Neither calculated nor measured, every value below is a machine-learned model's estimate of what the named method would find. Some random noise has been added.

Entry for a single tellurium atom replacing Si at the junction of ErAu and Si(111) (remark: an idealized interface): surrogate r2SCAN meta-GGA interface segregation energy (referenced to the dopant inside the semiconductor, negative if the best interface site attracts it) = about -1.6 eV.
In the surrogate HSE06 hybrid DFT description of a vacancy of Si next to Br on Si's site in zinc-blende SiGe (F-43m, an ordered alloy), the binding energy E$_b$ (neutral defects, positive means attraction) is 2.38 eV.
Checked the surrogate r2SCAN meta-GGA segregation energy (final minus initial energy as the dopant leaves the semiconductor interior for the best interface site) for an interstitial hydrogen atom at the amorphous Zr0.9Y0.1O1.95/Si(001) interface (remark: an idealized interface; a learned potential made the glass) and got -0.9 eV.
The surrogate r2SCAN meta-GGA number for the bulk-to-interface transfer energy (dopant energy at the best interface site minus that in the semiconductor) of one zirconium atom in an interstitial position at the junction of Pd and Si(111) (remark: an idealized interface) is about -2.3 eV.
The relaxed adhesion energy (work per area to split the interface, minimized over which surface keeps the impurity) that surrogate r2SCAN meta-GGA assigns to the Ni(111)/RuO2(100) interface after the addition of fluorine at 0.45 monolayer coverage (remark: not checked against measurements) is 1.11 J/m^2.
